Estimates from a network trained on simulations for materials that may not exist (not simulated directly)

1. CsRa3TaO6 (R-3c, No. 167): ML-r²SCAN hole effective mass mp* 4.2 m0
2. K(110) on InTaO4(010) (wolframite structure): ML-r²SCAN+rVV10 (remark: this method failed a lab check) interfacial work of separation 1.04 J/m²
3. Mg2MoMn2FeGe4 (P-4m2, No. 115): ML-r²SCAN shear modulus 53 GPa
4. Eu3Cd2In2P3Au5 (P2/m): ML-r²SCAN bulk elastic modulus 74 GPa
5. Ni6Cu5Si (010) surface (Cmmm, No. 65): ML-r²SCAN Ead of O using r²SCAN 0.29 eV
6. Ag2SrSnS4 (I-4), Ag vacancy: ML-r²SCAN with HSE06 band edges (remark: further charges may be stable) trap level Et − Ev (0/1-) 0.08 eV
7. La2PtIn8 (112) surface (P4/mmm, No. 123): ML-r²SCAN electron work function 3.80 eV
8. AgZnBSe3 (P63/m), interstitial Zn: ML-DD-RSH-CAM (remark: further charges may be stable) trap level Et − Ev (1+/0) 1.69 eV
9. Li6Sn4Ir3Au3 (R3m, No. 160): ML-r²SCAN bulk elastic modulus 101 GPa
10. 1L molybdenum ditelluride channel with a SmGaO3 dielectric: ML-r²SCAN with hybrid band edges (remark: a learned potential made the glass; this method failed a lab check; 4f levels left out) electron barrier from MoTe2 into SmGaO3 1.61 eV
11. Po2B3As3O13 (Cm): ML-r²SCAN me* 1.38 m0
12. ScF3 (Fd-3m): ML-r²SCAN me* 4.0 m0
13. B6Sn3O2 (101) surface (I4/mmm, No. 139): ML-r²SCAN electron work function 4.61 eV
14. ZnCdSe (Zn content 18.75%)/InAlP (In content 87.5%) interface, pseudomorphic on InP(110): ML-HSE06 with spin–orbit coupling (remark: this method failed a lab check) hole barrier from Zn0.1875Cd0.8125Se into In0.875Al0.125P -0.26 eV
15. gallium nitride/InGaN (In content 37.5%) interface, pseudomorphic on GaN(10−10): ML-HSE06 with spin–orbit coupling (remark: this method failed a lab check) hole barrier from GaN into In0.375Ga0.625N -0.35 eV
16. CaPb2WO6 (P1, No. 1): ML-PBE0 estimated Eg 4.25 eV